| compound | space group | theory | remark | κ_ph,min [W/m·K] |
|---|---|---|---|---|
| Au8SiSe2 | C2/m | ML-r2SCAN | probably metallic, and in good metals electrons carry most of the heat | 0.364 |
| Y4GaSeS2 | P2/m | ML-r2SCAN | probably metallic, and in good metals electrons carry most of the heat | 0.780 |
| Sr4TiIr2O9 | P1 | ML-r2SCAN+U | - | 1.10 |
| Hf3Ta8V2W3 | Pmmm | ML-r2SCAN | probably metallic, and in good metals electrons carry most of the heat | 0.704 |
| Mg3Ni | Pm-3m | ML-r2SCAN | probably metallic, and in good metals electrons carry most of the heat | 0.94 |
| La4IrTe2Se | P2/m | ML-r2SCAN+rVV10 | probably metallic, and in good metals electrons carry most of the heat | 0.434 |
| Zr2Pt3Ge | R-3m | ML-r2SCAN | probably metallic, and in good metals electrons carry most of the heat | 0.85 |
| Ba6SiGeTeO | P-1 | ML-r2SCAN+rVV10 | - | 0.318 |
| Hf2Mn2Te9Mo | I-4m2 | ML-r2SCAN+rVV10 | probably metallic, and in good metals electrons carry most of the heat | 0.340 |
| Cu2O2Cl3 | P-6m2 | ML-r2SCAN | probably metallic, and in good metals electrons carry most of the heat | 0.612 |
| Sc2Au2Ga3Ge | Cm | ML-r2SCAN | probably metallic, and in good metals electrons carry most of the heat | 0.719 |
| Na3WO3F3 | R3 | ML-r2SCAN | - | 0.92 |